Formula, Symmetry, Case, Functional, Remark, Result
Ir2Ga2Si, P3, (01-11) surface, ML-RPBE, -, RPBE-calculated sulfur adsorption energy ΔE_S* -0.9 eV
"glassy Ga–Sn–Si–Zn–O (15 at.% Ga, 11 at.% Sn, 8.1 at.% Si, 2.6 at.% Zn and 63.3 at.% O)", -, -, ML-r2SCAN+rVV10, a learned potential made the glass, formation energy per atom (E_form) -2.1 eV per atom
Er2GeO4Se, No. 57, -, "ML-r2SCAN, quasi-harmonic to first order", -, average linear CTE at room temperature (r2SCAN) 10 ppm/K
"Zn0.6875Cd0.3125S0.3125Se0.6875/Si0.75Ge0.25 heterostructure, pseudomorphic on Si0.375Ge0.625(001)", -, -, ML-HSE06+SOC, this method failed a lab check, conduction band discontinuity ΔE_c (positive if higher in Si0.75Ge0.25) -0.2 eV
NaIr2Te2, I4/mmm, "neutral Te vacancy, Te-rich", ML-DFT (r2SCAN), -, E_form 2.0 eV
Ba6HfTaAl6 intermetallic, No. 160, -, ML-DFT (r2SCAN), -, plasma frequency 1.8 eV
Li2NbO6Sb, No. 99, -, ML-DFT (r2SCAN), -, high-frequency dielectric constant 4.2
AlAsO4, No. 65, -, "ML-r2SCAN, with HSE06's ε∞", -, static relative permittivity 12
Pm-3m ScPt(110) on Pnma LaRhO3(001), -, -, ML-r2SCAN+rVV10 with HSE06 band edges, this method failed a lab check, n-SBH 0.9 eV
Sr5TeS4, C2/m, -, ML-r2SCAN and r2SCAN+rVV10, -, high-frequency dielectric constant 4.6
BaAuCu2 intermetallic, No. 8, (11-1) surface, ML-r2SCAN+rVV10, -, work function 2.9 eV
Pnma YScO3(001) on I-42d CuGaS2(101), -, -, ML-r2SCAN+rVV10, this method failed a lab check, interfacial work of separation 1.1 J/m2
Cs4HgCdAg2 intermetallic, No. 84, -, an ML model of an optimally tuned hybrid with spin-orbit coupling, -, predicted energy gap 1.2 eV
SrIrSn2Ge, I4mm, -, ML-DFT (r2SCAN), -, predicted energy gap 0.0 eV
AsBe2P3Sn2, No. 5, Co_i, "an ML model of the study of a defect (r2SCAN, against HSE06's band edges)", further charges may be stable, defect formation energy at mid-gap under the most favorable growth conditions 2.6 eV
SrAg8In3 intermetallic, No. 160, (11-23) surface, an ML model of the study of adsorption in HSE06+D4 (starting from r2SCAN's structures), -, CO adsorption energy (HSE06+D4) -0.7 eV
amorphous W48Y20Ti23Si9, -, -, ML-DFT (r2SCAN), a learned potential made the glass, gravimetric density 10.4 g/cm^3
ClH2LuO2, No. 11, at 300 K, ML-r2SCAN+rVV10, -, isotopically pure lattice thermal conductivity 6 W/m·K
Zr2Ta4Ni6Al, R-3m, (0001) surface, ML-DFT (r2SCAN), -, work function 4.0 eV
barium bismuth gallium oxide (BaBiGaO4), No. 11, Bi_O, ML-DD-RSH-CAM, further charges may be stable, charge-state transition level (-/0) referenced to the VBM 3.7 eV
F4GeMn, No. 15, -, ML-r2SCAN+U+rVV10, -, bulk modulus K 37 GPa
Th2NbVN6, P21, -, ML-DFT (r2SCAN), -, CBM effective mass 1.4 m_0
Ti5Tc3 intermetallic, No. 2, (011) surface, ML-DFT (r2SCAN), -, work function 3.7 eV
"glassy W–Al–Si–In–O (19.1 at.% W, 4.5 at.% Al, 2.5 at.% Si, 2 at.% In and 71.9 at.% O)", -, -, ML-DFT (r2SCAN), a learned potential made the glass, dielectric constant κ (static) 8
ordered GeTe0.75S0.25, No. 13, -, ML-r2SCAN+rVV10, -, formation energy from the elements -0.1 eV per atom
O10PoRa3SeSi, No. 11, -, ML-DFT (r2SCAN), -, bulk modulus K 69 GPa
scandium aluminum molybdenum oxide (Sc2Al4MoO12), No. 148, temperature: 300, ML-DFT (r2SCAN), -, "isotropic average of the lattice thermal conductivity tensor at room temperature without isotopic disorder (phonon Boltzmann equation, r2SCAN meta-GGA) 9 W/m·K"
ZrPt3/ZnO (10-10) interface, -, -, ML-r2SCAN with HSE06 band edges, this method failed a lab check, n-SBH -0.1 eV
C13H13BrOS, No. 4, -, ML-r2SCAN+rVV10, -, CBM effective mass 6 m_0
ordered In0.75Ga0.25Sb, No. 121, -, ML-DFT (r2SCAN), -, r2SCAN-calculated ε_inf 16
"glassy Si–Hf–O–N (23.2 at.% Si, 16.1 at.% Hf, 24.9 at.% O and 35.8 at.% N)", -, -, ML-r2SCAN+rVV10, a learned potential made the glass, tensile modulus 160 GPa
La5Mg8Cd8, C2/m, -, ML-DFT (r2SCAN), -, predicted energy gap 0.0 eV